* In0.75Al0.25As0.8125P0.1875/indium arsenide heterostructure, strained to GaSb (001): ML-HSE06+SOC (remark: this method failed a lab check) VBO (In0.75Al0.25As0.8125P0.1875 − InAs) -0.07 eV